{"formula": "cubic ScY4Cd", "sg": "F-43m", "xc": "ML-r²SCAN", "bulk over shear modulus": 1.85}
{"formula": "orthorhombic MnRu3Si4", "sg": "Pmmm", "xc": "ML-r²SCAN", "reflectance (633 nm) [%]": 41.5}
{"formula": "orthorhombic MnCo5Zn6", "sg": "Immm", "xc": "ML-r²SCAN", "states at Fermi level [per eV per atom]": 0.432}
{"formula": "monoclinic Y4Nb2Ni5Ru2Pt4", "sg": "Pm", "xc": "ML-r²SCAN", "reflectance (633 nm) [%]": 57.9}
{"formula": "orthorhombic Ag4Au3Sr", "sg": "Immm", "xc": "ML-r²SCAN", "sunlight absorbed by an opaque piece [%]": 26.4}
{"formula": "monoclinic BiSbO3", "sg": "C2/c", "case": "(111)-oriented surface", "xc": "ML-r²SCAN", "filled surface states above valence top [eV]": 0.144}
{"formula": "rhombohedral Ag2SrBe2F8", "sg": "R-3m", "xc": "ML-r2SCAN + spin-orbit coupling", "r2SCAN gap with the coupling [eV]": 3.12}
{"formula": "cubic Sc6Sr23Sb", "sg": "Fm-3m", "xc": "ML-r²SCAN", "reflectance (dip in reflectance) [%]": 47.3}